| Formula | Symmetry | Theory | 589 nm birefringence |
|---|---|---|---|
| benitoite-type KMgP3O9 | - | ML-r2SCAN+U shifted to the HSE06 gap | 0.0181 |
| Sr2InO3Br | P-3m1 | ML-r2SCAN shifted to the HSE06 gap | 0.0224 |
| Na2KCl3 | Pmc2_1 | ML-r2SCAN+rVV10 shifted to the HSE06 gap | 0.0031 |
| In2Br2Cl | C2/m | ML-r2SCAN+rVV10 shifted to the HSE06 gap | 0.37 |